Approximate values from a learned model for materials that may not exist (not simulated directly):

monoclinic Ba2 Cu5 Gd1 S6 (C2/m, monoclinic) by ML-r2SCAN → density of states effective mass of holes 1.32 m₀
monoclinic Br2 Ga1 H10 N4 Si12 (C2/c, monoclinic) by ML-r2SCAN+rVV10 → density of states effective mass of holes 3.67 m₀